These calculated values have been blurred a little, so none is exact

{"compound": "hexagonal La2O3", "system": "F_O substitutional defect with a vacancy left by a missing O atom as its nearest neighbour", "method": "approximate HSE06", "transition level above valence band (-1/-2) [eV]": 5.16}
{"compound": "α-Al2O3", "system": "substitutional Ti on the Al site paired with Y occupying one Al site at nearest-neighbour distance", "method": "approximate HSE06", "thermodynamic charge transition level (+1/0) from the valence band [eV]": 4.13}
{"compound": "wurtzite GaN", "system": "first-neighbour pair formed by the Ga monovacancy and Cd occupying one Ga site", "method": "approximate HSE06", "remark": "Cd_Ga–v_Ga(+2) can rearrange into a lower defect; the host may rearrange around Cd_Ga–v_Ga(+2); Cd_Ga–v_Ga(+1) can rearrange into a lower defect; the host may rearrange around Cd_Ga–v_Ga(+1); Cd_Ga–v_Ga can rearrange into a lower defect", "(+2/+1) level measured from the valence band maximum [eV]": 0.46}
{"compound": "cubic Y2O3", "system": "Si_Y-V_Y complex", "method": "approximate HSE06", "remark": "the host may rearrange around Si_Y–v_Y(+1)", "+1/-2 thermodynamic level (from VBM) [eV]": 1.51}
{"compound": "polar orthorhombic HfO2", "system": "substitutional Si on the Hf sublattice beside a N atom occupying an O site", "method": "approximate HSE06", "location of ε(+1/-1) above the valence band edge [eV]": 2.06}
{"compound": "InGaZnO4", "space_group": "P2/m", "system": "vacancy left by a missing In atom paired with the N_O substitutional defect at nearest-neighbour distance, an ordered alloy", "method": "approximate HSE06", "ε(0/-3) − E_V [eV]": 2.4}
{"compound": "zircon, ZrSiO4", "system": "1NN complex of the P-on-Si substitution with one La atom in place of a host Zr atom", "method": "approximate HSE06", "energy of the +1/0 transition above the valence band top [eV]": 0.2}
{"compound": "4H-SiC", "system": "Cl on C's site next to N on C's site", "method": "approximate HSE06", "+3/+2 thermodynamic level (from VBM) [eV]": 1.51}
{"compound": "diamond cubic Si", "space_group": "Fd-3m", "system": "Si vacancy paired with an extra, interstitial H atom", "method": "approximate HSE06", "+1/0 thermodynamic level (from VBM) [eV]": 0.06}
{"compound": "wurtzite ZnO", "system": "Cu-on-Zn substitution paired with a single O vacancy at nearest-neighbour distance", "method": "approximate HSE06", "position of the +2/+1 level above the VBM [eV]": 1.81}
{"compound": "monoclinic ZrO2", "space_group": "P21/c", "system": "Mg on Zr's site next to Sr on Zr's site", "method": "approximate HSE06", "remark": "the host may rearrange around Mg_Zr–Sr_Zr(-2)", "E(-2/-4) − E_VBM [eV]": 1.97}
{"compound": "tetragonal SrTiO3", "system": "complex of Al substituting for Ti and the O vacancy", "method": "approximate HSE06", "remark": "sensitive to the host's soft mode; the perfect host can distort, which the reference lacks", "+2/+1 level, VBM-referenced [eV]": 0.08}
{"compound": "hafnon, HfSiO4", "system": "substitutional Si on the Hf sublattice", "method": "approximate HSE06", "remark": "the host may rearrange around Si_Hf(+2)", "thermodynamic +2/+1 level above the valence band [eV]": 0.47}
{"compound": "alpha-quartz SiO2", "space_group": "P3221", "system": "N occupying one O site immediately neighbouring the Ga_Si substitutional defect", "method": "approximate HSE06", "+1/0 charge-state transition energy above the VBM [eV]": 1.81}
{"compound": "Hf0.5Zr0.5O2 in hafnia's polar orthorhombic form, with Hf and Zr in alternate (001) planes", "system": "C on O's site", "method": "approximate HSE06", "remark": "the host may rearrange around C_O(+4)", "ε(+4/+3) referenced to the valence band edge [eV]": 2.68}
{"compound": "diamond-cubic Ge", "system": "interstitial F next to interstitial F", "method": "approximate HSE06", "energy of the 0/-2 transition above the valence band top [eV]": 0.68}
{"compound": "β-Ga2O3", "system": "Fe_Ga substitution paired with a Li atom at an interstitial site", "method": "approximate HSE06", "thermodynamic charge transition level (+2/+1) from the valence band [eV]": 0.3}
{"compound": "rock-salt MgO", "system": "substitutional Ga on the Mg sublattice next to N substituting for O", "method": "approximate HSE06", "ε(0/-2) above the valence band maximum [eV]": 6.5}
{"compound": "diamond", "system": "aluminum on the carbon site", "method": "approximate HSE06", "0/-1 charge-state transition energy above the VBM [eV]": 0.84}
{"compound": "ceria (CeO2)", "system": "O vacancy paired with Sc at a site normally held by Ce at nearest-neighbour distance", "method": "approximate HSE06", "transition level above valence band (+2/+1) [eV]": 0.4}
{"compound": "zinc-blende InP", "system": "Si on In's site next to a vacancy of P", "method": "approximate HSE06", "remark": "at or just beyond a band edge in HSE06", "0/-1 level relative to the VBM [eV]": 1.44}
{"compound": "rhombohedral LaAlO3", "space_group": "R-3c", "system": "nearest-neighbour configuration of a single Si atom replacing Al and the La vacancy", "method": "approximate HSE06", "remark": "at or just beyond a band edge in HSE06", "energy of the -2/-4 transition above the valence band top [eV]": 5.36}
{"compound": "Si2N2O", "space_group": "Cmc21", "system": "vacancy on the silicon site", "method": "approximate HSE06", "remark": "a lower state of v_Si(+1) may be missing; v_Si can rearrange into a lower defect", "transition level above valence band (+1/0) [eV]": 1.23}
{"compound": "h-BN", "space_group": "P63/mmc", "system": "1NN complex of the B vacancy with the N vacancy", "method": "approximate HSE06", "0/-1 level, VBM-referenced [eV]": 1.96}